ML-HSE06 + spin-orbit coupling gives an In0.125Ga0.875As0.8125Sb0.1875/CdS heterostructure, (001) orientation, at the in-plane lattice constant of InP (remark: this method failed a lab check) an electron barrier from the first layer into the second of -0.13 eV.
ML-HSE06 + spin-orbit coupling predicts that an In0.5625Ga0.4375As0.5P0.5/InPSb (Sb fraction 0.625) heterostructure, (001) orientation, at the in-plane lattice constant of InP (remark: this method failed a lab check) has an electron barrier from the first layer into the second of 0.11 eV.
ML-HSE06 + spin-orbit coupling gives MgS0.4375Se0.5625/GaAs0.3125P0.6875 on MgS(001) (remark: this method failed a lab check) an electron barrier from the first layer into the second of -0.18 eV.
ML-HSE06 + spin-orbit coupling predicts that In0.4375Ga0.5625As0.875P0.125/Cd0.9375Mg0.0625S0.3125Se0.5625Te0.125 on GaAs(001) (remark: this method failed a lab check) has an electron barrier from the first layer into the second of -0.19 eV.
ML-HSE06 + spin-orbit coupling predicts that a GaSb/InGaP (In fraction 0.3125) heterostructure, (001) orientation, at the in-plane lattice constant of In0.3125Ga0.6875P (remark: this method failed a lab check) has an electron barrier from the first layer into the second of 0.25 eV.
ML-HSE06 + spin-orbit coupling gives an In0.8125Al0.1875As0.5625P0.4375/In0.6875Al0.3125As0.5625Sb0.4375 heterostructure, (001) orientation, at the in-plane lattice constant of In0.125Al0.875Sb (remark: this method failed a lab check) an electron barrier from the first layer into the second of 0.20 eV.
ML-HSE06 + spin-orbit coupling gives an InSb/InAsSb (Sb fraction 0.0625) heterostructure, (001) orientation, at the in-plane lattice constant of In0.0625Ga0.9375Sb (remark: this method failed a lab check) an electron barrier from the first layer into the second of -0.76 eV.
ML-HSE06 + spin-orbit coupling gives a GaAsSb (Sb fraction 0.4375)/In0.9375Al0.0625As0.625P0.375 heterostructure, (110) orientation, at the in-plane lattice constant of InP (remark: this method failed a lab check) an electron barrier from the first layer into the second of -0.24 eV.
ML-HSE06 + spin-orbit coupling gives Al0.375Ga0.625As0.0625P0.9375/Al0.1875Ga0.8125As0.875P0.125 on GaP(001) (remark: this method failed a lab check) an electron barrier from the first layer into the second of 0.15 eV.
ML-HSE06 + spin-orbit coupling predicts that an In0.375Al0.1875Ga0.4375As/InGaP (In fraction 0.1875) heterostructure, (001) orientation, at the in-plane lattice constant of GaAs (remark: this method failed a lab check) has an electron barrier from the first layer into the second of 0.31 eV.
ML-HSE06 + spin-orbit coupling predicts that a HgZnSe (Hg fraction 0.1875)/SiSn (Sn fraction 0.0625) heterostructure, (001) orientation, at the in-plane lattice constant of Si0.15625Ge0.84375 (remark: this method failed a lab check) has an electron barrier from the first layer into the second of -0.18 eV.
ML-HSE06 + spin-orbit coupling gives an InGaAs (In fraction 0.9375)/Al0.5Ga0.5As0.75Sb0.25 heterostructure, (110) orientation, at the in-plane lattice constant of GaAs (remark: this method failed a lab check) an electron barrier from the first layer into the second of 0.81 eV.
ML-HSE06 + spin-orbit coupling gives an In0.4375Al0.5625As0.4375P0.5625/InAlAs (In fraction 0.4375) heterostructure, (001) orientation, at the in-plane lattice constant of GaSb (remark: this method failed a lab check) an electron barrier from the first layer into the second of -0.10 eV.
ML-HSE06 + spin-orbit coupling predicts that a GaAs/InAlAs (In fraction 0.6875) heterostructure, (001) orientation, at the in-plane lattice constant of In0.875Al0.125As (remark: this method failed a lab check) has an electron barrier from the first layer into the second of 0.16 eV.
ML-HSE06 + spin-orbit coupling gives Si0.75Ge0.25/Si0.90625Sn0.09375 on Si0.6875Ge0.3125(001) (remark: this method failed a lab check) an electron barrier from the first layer into the second of -0.04 eV.
ML-HSE06 + spin-orbit coupling gives AlAs0.8125P0.1875/In0.5625Al0.4375P on InAs(001) (remark: this method failed a lab check) an electron barrier from the first layer into the second of 0.14 eV.
ML-HSE06 + spin-orbit coupling predicts that an AlAsSb (Sb fraction 0.5)/AlAs heterostructure, (001) orientation, at the in-plane lattice constant of InP (remark: this method failed a lab check) has an electron barrier from the first layer into the second of -0.29 eV.
ML-HSE06 + spin-orbit coupling gives an AlGaAs (Al fraction 0.375)/ZnSSe (Se fraction 0.75) heterostructure, (001) orientation, at the in-plane lattice constant of GaAs (remark: this method failed a lab check) an electron barrier from the first layer into the second of -0.25 eV.
ML-HSE06 + spin-orbit coupling gives an In0.3125Al0.6875P0.5Sb0.5/In0.875Ga0.125As0.5625P0.4375 heterostructure, (001) orientation, at the in-plane lattice constant of InP (remark: this method failed a lab check) an electron barrier from the first layer into the second of -0.82 eV.
ML-HSE06 + spin-orbit coupling gives an In0.5625Ga0.4375As0.875P0.125/In0.125Al0.875As0.8125Sb0.1875 heterostructure, (110) orientation, at the in-plane lattice constant of InP (remark: this method failed a lab check) an electron barrier from the first layer into the second of 0.85 eV.
ML-HSE06 + spin-orbit coupling predicts that a CdTe/Al0.3125Ga0.6875P0.6875Sb0.3125 heterostructure, (001) orientation, at the in-plane lattice constant of InP (remark: this method failed a lab check) has an electron barrier from the first layer into the second of 0.01 eV.
ML-HSE06 + spin-orbit coupling gives In0.75Al0.25As/Al0.125Ga0.875As0.0625Sb0.9375 on InP(110) (remark: this method failed a lab check) an electron barrier from the first layer into the second of 0.50 eV.
ML-HSE06 + spin-orbit coupling predicts that an Al0.25Ga0.75As0.0625Sb0.9375/InAlSb (In fraction 0.3125) heterostructure, (001) orientation, at the in-plane lattice constant of GaSb (remark: this method failed a lab check) has an electron barrier from the first layer into the second of 0.32 eV.
ML-HSE06 + spin-orbit coupling predicts that an InAlN (In fraction 0.125)/InGaN (In fraction 0.0625) heterostructure, (10−10) orientation, at the in-plane lattice constant of AlN (remark: this method failed a lab check) has an electron barrier from the first layer into the second of -0.69 eV.
ML-HSE06 + spin-orbit coupling gives a ZnSTe (Te fraction 0.625)/Al0.8125Ga0.1875As0.4375Sb0.5625 heterostructure, (001) orientation, at the in-plane lattice constant of GaAs (remark: this method failed a lab check) an electron barrier from the first layer into the second of -0.21 eV.
ML-HSE06 + spin-orbit coupling predicts that an InGaSb (In fraction 0.0625)/Al0.25Ga0.75As0.1875Sb0.8125 heterostructure, (001) orientation, at the in-plane lattice constant of In0.6875Ga0.3125As (remark: this method failed a lab check) has an electron barrier from the first layer into the second of 0.06 eV.
ML-HSE06 + spin-orbit coupling gives an In0.625Al0.375As0.0625P0.9375/SiGe (Ge fraction 0.40625) heterostructure, (110) orientation, at the in-plane lattice constant of In0.1875Al0.8125As (remark: this method failed a lab check) an electron barrier from the first layer into the second of -0.58 eV.
ML-HSE06 + spin-orbit coupling predicts that an InAsP (P fraction 0.875)/CdSSe (Se fraction 0.3125) heterostructure, (110) orientation, at the in-plane lattice constant of InP (remark: this method failed a lab check) has an electron barrier from the first layer into the second of -0.19 eV.
ML-HSE06 + spin-orbit coupling predicts that In0.4375Ga0.5625As/In0.5625Al0.4375As on GaSb(110) (remark: this method failed a lab check) has an electron barrier from the first layer into the second of 0.48 eV.
ML-HSE06 + spin-orbit coupling gives an InGaP (In fraction 0.5)/InAlAs (In fraction 0.3125) heterostructure, (110) orientation, at the in-plane lattice constant of GaAs0.5P0.5 (remark: this method failed a lab check) an electron barrier from the first layer into the second of -0.27 eV.
ML-HSE06 + spin-orbit coupling gives an InGaAs (In fraction 0.5)/AlAs heterostructure, (110) orientation, at the in-plane lattice constant of GaAs (remark: this method failed a lab check) an electron barrier from the first layer into the second of 0.39 eV.
ML-HSE06 + spin-orbit coupling gives an InGaN (In fraction 0.0625)/GaN heterostructure, (10−10) orientation, at the in-plane lattice constant of ZnO (remark: this method failed a lab check) an electron barrier from the first layer into the second of 0.13 eV.